Estimated by a model fitted to DFT

{"formula": "hexagonal MgB2(10-11)/cubic Ir(100)", "xc": "ML-estimated r²SCAN+rVV10", "W_sep [J/m2]": 4.4}